- MgCd4Te5 (I-4): ML-HSE estimated band-gap energy (incl. SOC) 1.63 eV
- In3GaAg18Hg3 (P4_2/mmc): ML-r²SCAN C_abs/V of a small sphere in water (700–1350 nm) 1.59 μm²/μm³
- Fe2RhCO6 (P2_1/c), evaluated at temperature T = 300 K: ML-r²SCAN Γ_4ph as a percentage of Γ_total for heat-carrying phonons 7.1
- TaSeCl3 (P2/c): ML-r2SCAN+rVV10 single-crystal elastic constant C44 8.8 GPa